# Output of a DFT surrogate (not calculations)

amorphous Co58Cu35W7 / ML-r2SCAN meta-GGA (remark: a learned potential made the glass) / density: 9.98 g/cm³
hafnium carbide [Pnma], (001) facet / ML-r2SCAN meta-GGA / surface energy: 2.27 J/m2
BiIn2Se4 [P4/nnc], N replacing Se, in the growth that favours it most / ML-r2SCAN+rVV10 with HSE06 band edges (remark: further charges may be stable) / formation energy with Fermi level in mid gap: 2.72 eV
nickel fluoride [P4_2/mnm], (100) facet, from the bulk band edges / ML-r2SCAN+U / ionization energy: 8.81 eV